Calculated results with some random noise added

* C (Fd-3m, no. 227), Be_C-Sn_C pair: approximate HSE06 (-1/-2) defect level above the top of the valence band 5.5 eV
* ferroelectric orthorhombic HfO2, C_O-C_O pair: approximate HSE06 (remark: C_O–C_O(+4) may not be converged; a level of C_O–C_O may be missing) (+4/+2) defect level above the top of the valence band 2.4 eV
* 4H-SiC (P63mc, no. 186), B_C-F_C pair: approximate HSE06 (+2/0) defect level above the top of the valence band 1.33 eV
* β-Si3N4 (P63/m, no. 176), B_Si-H_i pair: approximate HSE06 (0/-2) defect level above the top of the valence band 4.23 eV
* α-Al2O3 (R-3c, no. 167), Ge_Al-La_Al pair: approximate HSE06 (+3/+2) defect level above the top of the valence band 0.28 eV
* wurtzite AlN (P63mc), O on N's site: approximate HSE06 (+1/-1) defect level above the top of the valence band 5.28 eV
* beta-Ga2O3 (C2/m, no. 12), S_O-Si_Ga pair: approximate HSE06 (remark: S_O–Si_Ga(+7) may not be converged; S_O–Si_Ga(+5) has rearranged away from the named sites; S_O–Si_Ga(+5) may not be converged; the host may rearrange around S_O–Si_Ga(+5); the host may rearrange around S_O–Si_Ga(+7)) (+7/+5) defect level above the top of the valence band 0.81 eV
* hexagonal La2O3 (P-3m1), Sr on La's site next to a vacancy of La: approximate HSE06 (remark: Sr_La–v_La(+1) can rearrange into a lower defect; the host may rearrange around Sr_La–v_La(+1); a lower state of Sr_La–v_La(+1) may be missing; the host may rearrange around Sr_La–v_La(0)) (+1/0) defect level above the top of the valence band 0.65 eV
* GaN, Sn_Ga-V_N pair: approximate HSE06 (+2/+1) defect level above the top of the valence band 2.58 eV
* zircon (ZrSiO4), Al_Si-V_O pair: approximate HSE06 (0/-1) defect level above the top of the valence band 4.08 eV
* Si2N2O (Cmc21), vacancy of N next to a vacancy of Si: approximate HSE06 (remark: v_N–v_Si can rearrange into a lower defect) (+2/+1) defect level above the top of the valence band 0.53 eV
* α-quartz SiO2, Hf_Si-P_Si pair: approximate HSE06 (remark: Hf_Si–P_Si(-1) has rearranged away from the named sites; the host may rearrange around Hf_Si–P_Si(-1)) (+1/-1) defect level above the top of the valence band 5.75 eV
* Si, Au_Si-Na_i pair: approximate HSE06 (-1/-2) defect level above the top of the valence band 0.95 eV
* InGaZnO4 (P2/m, no. 10), W_In, modeled as an ordered alloy: approximate HSE06 (+2/+1) defect level above the top of the valence band 2.49 eV